Machine-learning estimates, not calculations

Compound & Functional & Remark & Work of separation W$_{sep}$ [J/m2] \\
\hline
film of lutetium(10-11) on niobium gallium carbide (10-10) & surrogate r2SCAN+rVV10 & - & 2.7 \\
film of SrZnF$_{4}$(001) on magnesium tungstate (010) & surrogate r2SCAN+rVV10 & - & 0.8 \\
film of rhombohedral barium titanate (11-20) on indium nitride (11-20) & surrogate r2SCAN+rVV10 & - & 0.9 \\
film of zirconium trialuminide (001) on beryllium(0001) & surrogate r2SCAN+rVV10 & - & 2.6 \\
film of rhodium(111) on fluorite-structured ceria(111) & surrogate r2SCAN+rVV10 & this method failed a lab check: a work of adhesion's change between two substrates & 1.7 \\
film of antimony triiodide (0001) on indium germanate (010) & surrogate r2SCAN+rVV10 & - & 0.4 \\
I4/mmm TiAl3(112) on I4/mmm Pa(101) & surrogate r2SCAN+rVV10 & - & 3 \\
film of scandium monosulfide (100) on tetragonal molybdenum dioxide (001) & surrogate r2SCAN+rVV10 & - & 1.8 \\
film of SmRh(100) on tetrapalladium sulfide (001) & surrogate r2SCAN+rVV10 & - & 4 \\
film of bismuth selenide (0001) on beryllium sulfide (111)A & surrogate r2SCAN+rVV10 & - & 0.3 \\
film of Ba$_{2}$ZrO$_{4}$(001) on molybdenum trioxide (100) & surrogate r2SCAN+rVV10 & - & 0.5 \\
P63/mmc Er(0001) on Pm-3m Ni3Ge(110) & surrogate r2SCAN+rVV10 & - & 4.3 \\
film of titanium disilicide (010) (Fddd) on terbium arsenide (100) & surrogate r2SCAN+rVV10 & - & 1.4 \\
film of YPt$_{2}$(111) on rhodium(100) & surrogate r2SCAN+rVV10 & - & 4.6 \\
film of tantalum hemicarbide (01-11) on Pt$_{3}$Si(10-1) & surrogate r2SCAN+rVV10 & - & 3.7 \\
film of scandium(0001) on rock salt-structured strontium oxide (110) & surrogate r2SCAN+rVV10 & this method failed a lab check: a work of adhesion's change between two substrates & 2.2 \\